Machine-learning estimates for materials that may not exist

La3Ir8In (space group R3m) by ML-r²SCAN => visible light transmission (VLT) through a 10 nm film 16.5 %
(NO2)NbF6 (space group C2/m) by ML-r2SCAN+rVV10 shifted to the HSE06 gap => absorption coefficient at 589 nm from direct transitions 0.0 per μm
TaAlO4 (space group Pna21) by ML-DD-r2SCANH with spin-orbit coupling => bandgap difference (lowest direct − fundamental, DD-r2SCANH) 0.056 eV
Zr2Si3Bi8TeSe (space group Cmcm) by ML-r2SCAN+rVV10 => cohesive energy per atom 3.81 eV per atom
SrGaAlSe4 (space group P4/nbm) by ML-r2SCAN+rVV10 and r2SCAN => stabilisation energy of the electron polaron 26 meV
Cs2Mg3S4 (space group Ibam) by ML-r2SCAN+rVV10 shifted to the HSE06 gap => real part of the refractive index for E ∥ c at 589 nm 2.00
SnGe2O6 (space group C2/c), Sn antisite on the Ge site by ML-r2SCAN, against HSE06's band edges => energy separation between the deepest defect level and the nearest band edge 0.93 eV
La5Sc7Al7Cu2Ge15 (space group P4/mmm) by ML-r²SCAN => Debye temp. 374 K
Li2MgGeSe4 (space group Cm) by ML-r2SCAN+rVV10 => predicted band gap with SOC 1.57 eV
NaAlTeS (space group Cc) by ML-r2SCAN+rVV10 shifted to the HSE06 gap => static electronic birefringence 0.114
CrAsO3 (space group R3m) by ML-r²SCAN => electronic zero-frequency reflectivity R(0) 0.130
Ni(111) on IrO2(110) (rutile structure) by ML-r2SCAN+rVV10 (remark: this method failed a lab check) => equilibrium wetting angle θ_eq 83 degrees
Bi2Ta6O19 (space group Imma) by ML-r²SCAN => cohesive energy per atom 6.61 eV per atom
Cd3AsI3 (space group P-43n) by ML-HSE => α_e 36.3 Å³ per formula unit
Ca2Mg2GeSi (space group P4mm), H interstitial defect by ML-r2SCAN with HSE06 band edges (remark: further charges may be stable) => (0/−) charge transition level below the CBM 0.34 eV
Sr2Au4BiAs3 (space group P-4m2) by ML-r²SCAN => L* value 72.9